Surrogate-model predictions (not simulated directly):

Ta2Pt9Ag (R3, No. 146) was studied in ML-r²SCAN, where its predicted energy band gap equals 0.0 eV. Within ML-r2SCAN+rVV10 with HSE06 band edges, lithium substituting for zinc (Li_Zn) in Mg2CdZn2Te5 (I-4m2, No. 119) (remark: further charges may be stable) is found to have a trap level Et − Ev (0/−1) of 0.2 eV. Within ML-r2SCAN+rVV10, HgZn6BeTe8 (P-42m, No. 111) is found to have an effective hole mass of 0.5 m_e. Ru(0001) on Ti-ended Ti2SnC(0001) (211 MAX structure) was studied in ML-r2SCAN+rVV10 (remark: this method failed a lab check), where its work of separation W_sep equals 5.7 J/m2. Within ML-HSE, LiYCl4 (I41/a, No. 88) is found to have a predicted energy band gap of 6.0 eV. Within ML-r²SCAN, the (010) surface of ScTiB3 (Cmcm, No. 63) is found to have a work function φ of 3.4 eV. SrCuP2O7 (P-1) was studied in ML-r2SCAN and HSE06, where its low-frequency dielectric constant equals 8. Within ML-r²SCAN, La4Ce3ZrO14 (C2/c, No. 15) is found to have a predicted energy band gap of 2.4 eV.